stack of two GeCu<sub>2</sub>S<sub>4</sub> monolayers; ML-r2SCAN+rVV10 (remark: this method failed a lab check); interlayer separation energy 0.329 J/m^2